Machine-learning estimates, not calculations

sapphire (Al2O3), Mg-S pair (MgAl–SO) by ML-predicted HSE06 => E_b (Mg_Al′ + S_O^• → (Mg_Al-S_O)^×, positive if bound) 0.78 eV
4H-SiC (P6_3mc), Zn-F pair (Zn_Si–F_i) by estimated HSE06 => E_b (Zn_Si^× + F_i^• → (Zn_Si-F_i)^•, positive if bound) 1.13 eV
o-HfO2 (Pca2_1), Te-Zr pair (TeO–ZrHf) by estimated HSE06 => E_b (Te_O^•• + Zr_Hf^× → (Te_O-Zr_Hf)^••, positive if bound) 0.17 eV
monoclinic ordered Hf0.5Zr0.5O2 (Pc), Cu-Mg pair (CuZr–MgZr), chemically ordered alloy by ML-predicted HSE06 => E_b (neutral defects, positive if bound) 1.39 eV
α-quartz SiO2 (P3221), Sn on Si's site next to a vacancy of Si by surrogate HSE06 => E_b (Sn_Si^× + V_Si^× → (Sn_Si-V_Si)^×, positive if bound) 1.53 eV
diamond cubic Si (Fd-3m), Sb-Zn pair (SbSi–ZnSi) by ML-estimated HSE06 => E_b (Sb_Si^• + Zn_Si′ → (Sb_Si-Zn_Si)^×, positive if bound) 0.87 eV